Machine-learning estimates, not calculations

Q: What does surrogate r²SCAN+rVV10 give for a film of NiB (110) on IrF$_{3}$ (10$\bar{1}$4) (remark: this method failed a lab check: work of separation)?
A: The ideal work of separation is 2.7 J m⁻².

Task: estimate the surrogate r²SCAN+rVV10 result for a film of Mo$_{2}$C (010) on Mg (10$\bar{1}$1).
Answer: ideal work of separation 3.1 J m⁻²

Q: What does surrogate r²SCAN+rVV10 give for a film of MgF$_{2}$ (110) on SrGa$_{2}$Te$_{4}$ (110)?
A: The ideal work of separation is 0.57 J m⁻².

Q: What does surrogate r²SCAN+rVV10 give for Pm-3n V3Sb(111) on Pmn21 WTe2(001)?
A: The ideal work of separation is 1.85 J m⁻².

Q: What does surrogate r²SCAN+rVV10 give for a film of SrSn (010) on V$_{3}$Sb (110)?
A: The ideal work of separation is 1.89 J m⁻².

Task: estimate the surrogate r²SCAN+rVV10 result for P6/mmm LaZn5(10-10) on P63/mmc Re(10-10).
Answer: ideal work of separation 3.35 J m⁻²

Task: estimate the surrogate r²SCAN+rVV10 result for a film of Si (100) on RbYS$_{2}$ (11$\bar{2}$0).
Answer: ideal work of separation 0.94 J m⁻²

Task: estimate the surrogate r²SCAN+rVV10 result for a film of Cu$_{2}$SnTe$_{3}$ (010) on TiW (100) [bcc (100)].
Answer: ideal work of separation 2.65 J m⁻²